Approximate values from a learned model for real and hypothetical materials (not simulated directly)

Compound & Space group & Case & Method & Remark & Result \\
\hline
SnNb2O6 & C2/c & W on Nb's site & ML-r²SCAN with HSE06 band edges & further charges may be stable & transition level ε(+/0) measured from the VBM 1.92 eV \\
C$_{11}$H$_{19}$NO$_5$ & P2$_1$ & (100) slab & ML-r²SCAN+rVV10 & - & E$_{vac}$ − E$_{VBM}$ 5.54 eV \\
KGaHf$_2$O$_6$ & R-3 & - & ML-r2SCAN meta-GGA & - & ΔH$_f$ -3.02 eV/atom \\
La$_2$TiSiPbO$_9$ & P-1 & - & ML-r²SCAN+rVV10 & - & estimated bandgap energy 2.34 eV \\
Co$_{0.53}$Ti$_{0.47}$ glass (2.236 g/cm3) & - & - & ML-r²SCAN+rVV10 & a learned potential made the glass & E$_{form}$ -0.06 eV/atom \\
Pt$_2$IrCu$_3$S$_2$O$_6$ & Fd-3m & - & ML-r2SCAN meta-GGA & without LO-TO splitting & highest optical phonon frequency at Γ 712 1/cm \\
Fm-3m Cs2PtCl6(111) with a R-3c Cr2O3(01-12) overlayer & - & - & ML-r²SCAN+rVV10 with HSE06 band edges & - & ΔE$_v$ (Cr$_2$O$_3$ relative to Cs$_2$PtCl$_6$) 0.78 eV \\
GeH$_6$PtSe & P-1 & - & ML-r2SCAN meta-GGA & - & ε(0) 6.44 \\
MgLiSb & F-43m & - & ML-HSE06 hybrid DFT & - & estimated bandgap energy 1.64 eV \\
MoW$_{16}$Sc$_{15}$N$_{48}$ & P1 & T/K = 300 & ML-r2SCAN meta-GGA & - & isotopically pure lattice thermal conductivity 8.2 W/(m·K) \\
AgKSe & P4/nmm & (001) slab & ML-r²SCAN+rVV10 & - & E$_{vac}$ − E$_{VBM}$ 2.38 eV \\
Co$_3$Na$_2$Ge & P6$_3$/mmc & (10-13) slab & ML-r2SCAN meta-GGA & - & γ$_{surf}$ 0.77 J/m^2 \\